Surrogate-model predictions

monoclinic HfO2, nearest-neighbour pair of La at a site normally held by Hf and the K interstitial | surrogate HSE06 | charge-conserving binding energy for La_Hf(-1) + K_i(+1) → La_Hf–K_i(0) 0.39 eV
wurtzite AlN, interstitial C atom as a nearest neighbour of Si occupying one Al site | ML-estimated HSE06 | binding energy (positive if they attract) (Si_Al(+1) + C_i(0) → Si_Al–C_i(+1)) 0.48 eV